Estimated by a model fitted to DFT

At the ML-estimated r2SCAN+rVV10 level, I41md TaP(001) on I41md NbP(103) shows a separation work of 4.87 J/m2.

According to ML-estimated r2SCAN+rVV10, the interface between In(101) and Y-terminated YB2(0001) (remark: this method has passed no lab check, and failed one on pairs that react) has an ideal work of separation (W_sep) of 2.13 J/m2.

At the ML-estimated r2SCAN+rVV10 level, Fd-3m TiW(110) [bcc (110)] on F-43m SiGe(110) (remark: this method failed a lab check: work of separation) shows a separation work of 3.49 J/m2.

According to ML-estimated r2SCAN+rVV10, orthorhombic Rb2S5(001) covered by tetragonal NbAs(101) (remark: this method failed a lab check: work of separation) has a separation work of 1.93 J/m2.

According to ML-estimated r2SCAN+rVV10, cubic GeTe(111) covered by orthorhombic PtGe2(110) (remark: this method failed a lab check: work of separation) has a separation work of 0.7 J/m2.

At the ML-estimated r2SCAN+rVV10 level, tetragonal TaO2(101) covered by orthorhombic V3B4(001) shows a separation work of 3.85 J/m2.

According to ML-estimated r2SCAN+rVV10, Pm-3m HoRh(110) on R-3m BaGeF6(10-10) (remark: this method failed a lab check: work of separation) has a separation work of 1.24 J/m2.

According to ML-estimated r2SCAN+rVV10, Pm-3m Cu3Au(111) on P63/mmc Ru(10-11) has a separation work of 3.77 J/m2.

At the ML-estimated r2SCAN+rVV10 level, F-43m InAs(100) on F-43m ZnTe(100) shows a separation work of 2.24 J/m2.

At the ML-estimated r2SCAN+rVV10 level, I4/m Ti5Se4(100) on Im-3m Li(110) shows a separation work of 1.07 J/m2.

At the ML-estimated r2SCAN+rVV10 level, orthorhombic CsS(011) covered by monoclinic HfZrO4(102) [ferroelectric hafnia (210)] shows a separation work of 1.02 J/m2.

According to ML-estimated r2SCAN+rVV10, defect chalcopyrite ZnIn2Se4(100) covered by tetragonal CdGeAs2(100) has a separation work of 0.85 J/m2.